Predictions of a model fitted to DFT for possibly hypothetical materials (not simulated directly):

With ML-r2SCAN+rVV10, we obtain for Mg2Zn4Cd3Te3S6 (space group No. 4) a modulus of rigidity (G) of 21.0 GPa.

With ML-r2SCAN+rVV10, we obtain for Pt(100) (Fm-3m)/La2Zr2O7(110) (Fd-3m) (remark: this method failed a lab check) a work of separation of 1.11 J m-2.

Calculations on BaY2Si2O7F2 (space group No. 2) with ML-r²SCAN yield a predicted Eg of 5.90 eV.

With ML-HSE06 + SOC, we obtain for Al0.4375Ga0.5625Sb/CdS0.3125Te0.6875 on GaSb(001) (remark: this method failed a lab check) a ΔEv (Al0.4375Ga0.5625Sb relative to CdS0.3125Te0.6875) of 0.67 eV.

With ML-r2SCAN+rVV10, we obtain for Cs4Li3Hf4AgTe3S9 (space group No. 2) a r2SCAN-BTE orientationally averaged lattice thermal conductivity at 300 K in the isotopically pure limit of 0.97 W m-1 K-1.

Calculations on antisite magnesium on the lanthanum sublattice in MgLa2O4 (space group No. 63) with ML-HSE06 (remark: further charges may be stable) yield a (+/0) level relative to the valence band maximum of 0.65 eV.

With ML-r²SCAN, we obtain for lanthanum silicon oxide glass (La0.61Si0.39O1.695) (remark: a learned potential made the glass) an energy of formation per atom of -3.45 eV per atom.

Calculations on NbIr3 on F-terminated diamond(001) with ML-r2SCAN with HSE06 band edges (remark: this method failed a lab check) yield a ΦBn of 1.27 eV.

With ML-r²SCAN, we obtain for the (130) surface of TlAgSc2Te4 (space group Cmcm) an ionization potential of 4.86 eV.

With ML-r²SCAN, we obtain for C9H3N3 (space group No. 4) an electronic part of the relative permittivity (εel) of 3.24.

Calculations on O migration by the vacancy mechanism in ZnSiO3 (space group R-3) (charge: -2, path: the easiest) with ML-HSE06 on a learned potential's paths yield a diffusion barrier of 1.02 eV.

With an ML model of the study of adsorption in HSE06 (starting from r2SCAN's structures), we obtain for the CuBeVO4(010) surface (space group No. 63) an adsorption energy E_ads of H2O calculated with the HSE06 hybrid functional of -0.69 eV.